However they are worded, all statements below give machine-learned estimates of the named method's results, not calculations or measurements. Some random noise has been added.

The short answer is that the ML-predicted r²SCAN+rVV10 film-substrate work of separation (including relaxation, with the impurity remaining on the surface where it is more stable) for the La(111)/B-terminated Ta₂B(001) interface after the addition of Mn at an areal density of 10.5 nm^-2 (remark: this method has passed no lab check, and failed one on pairs that react) is 3.69 J/m².
The value we adopt for the ML-predicted r2SCAN bulk-to-interface segregation energy of a single Li interstitial sitting between the Nb film and the SiGe(110) surface (remark: an idealized interface) is -1.1 eV.
Here the interface segregation energy (referenced to the dopant inside the semiconductor, negative if the best interface site attracts it) for the B interstitial at the interface of TiSi on SiGe(001) (remark: an idealized interface) is given by ML-predicted r2SCAN as -4.27 eV.
Method: ML-predicted HSE06; property: attachment energy (one extra neutral interstitial joining a neutral cluster, positive if bound); structure: the defect in Si-I made by adding an interstitial Mn atom to a vacancy decorated with three Be on adjacent substitutional sites; value: about 2.2 eV.
Modelling molybdenum at an interstitial site paired with nickel at an interstitial site in Si with ML-predicted HSE06, one finds that the pair binding energy (neutral defects, isolated defects minus complex) is 1.0 eV.
For substitutional fluorine complexed with substitutional vanadium in Si-I, the pairing energy for neutral defects (energy released on pairing) at the ML-predicted HSE06 level of theory is about 2.3 eV.
Evaluating the interfacial dopant segregation energy for the W interstitial at the plane of contact between BaGe and Si(111) (remark: an idealized interface) with ML-predicted r2SCAN gives -0.5 eV.
In this work, the segregation energy per dopant atom for one H atom in an interstitial position at the plane of contact between Rh₂Si and Si(111) (remark: an idealized interface) at the ML-predicted r2SCAN level is -1.3 eV.
Applied to Al at an interstitial site at the boundary between SiGe(001) and a film of Ta₅Si₃ (remark: an idealized interface), ML-predicted r2SCAN gives the interface segregation energy as -3.4 eV.
In ML-predicted r2SCAN, the interface segregation energy (referenced to the dopant inside the semiconductor, negative if the best interface site attracts it) associated with Er₃Si₅ on Ge(110) with Be substituting for Ge at the interface (remark: an idealized interface) is about -0.85 eV.
At the ML-predicted HSE06 level, the total neutral-cluster binding energy for the dopant-decorated vacancy Al2As2V in diamond-cubic Ge (Fd-3m) is 3.81 eV.
Going by ML-predicted HSE06, the binding energy Eb for neutral pair from neutral constituents (positive = bound) for W-site P neighboring Hf at an interstitial site (P_{W}–Hfᵢ) in 2H-WSe₂ (P6₃/mmc, no. 194) should be 3.5 eV.
If ML-predicted r2SCAN is used for substitutional N at an interface site in the Y₀.₈Sr₀.₂O₁.₄/Si(001) stack (remark: an idealized interface; a learned potential made the glass), the resulting interface segregation energy (lowest-energy interface site minus semiconductor bulk site) is about -1.6 eV.
Entry for Zn at an interstitial site in the interfacial region of Sc₀.₆La₀.₄O₁.₅/Si(001) (remark: an idealized interface; a learned potential made the glass): ML-predicted r2SCAN segregation energy (dopant energy at the best interface site minus that inside the semiconductor) = -2.5 eV.
For the interface segregation energy (lowest-energy interface site minus semiconductor bulk site) for interstitial vanadium located at the Si(111)/RhGa (relaxed from COD 1540930) boundary (remark: an idealized interface), the ML-predicted r2SCAN value is about -2.0 eV.
ML-predicted r2SCAN predicts the dopant segregation energy for Co at an interstitial site in the interfacial region of Rh/Si(001) (remark: an idealized interface) to be -1.5 eV.
